Estimates, from a fitted model

Each compound, then its ML-estimated high-frequency dielectric constant
Sr3Ge2O7 | 3.06
Ba<sub>2</sub>S<sub>5</sub>W | 5.9
Al<sub>2</sub>BaS<sub>7</sub>Y<sub>2</sub> | 5.3
Al<sub>0.64</sub>In<sub>0.13</sub>Ga<sub>0.207</sub>Fe<sub>0.023</sub>N | 4.60
MnRh<sub>2</sub>Se<sub>4</sub> (Fd-3m) | 13.3
Br<sub>8</sub>CaCu<sub>3</sub> | 4.42
GaNO<sub>4</sub> (P3<sub>1</sub>21) | 2.53
NiO<sub>12</sub>Ti<sub>4</sub>Zn<sub>3</sub> | 4.80
Al<sub>0.41</sub>Tl<sub>0.0045</sub>In<sub>0.0255</sub>Ga<sub>0.56</sub>N | 4.69
KMnRhO4 | 4.96
Al<sub>0.7</sub>In<sub>0.3</sub>N | 4.68
Al<sub>2</sub>CoSe<sub>4</sub> | 6.1
Ba0.9Ca0.1O | 3.82
Cl<sub>3</sub>Cs<sub>7</sub>I<sub>6</sub>Pb | 3.02
KCaF3 | 1.93
GdS<sub>3</sub>Yb | 7.3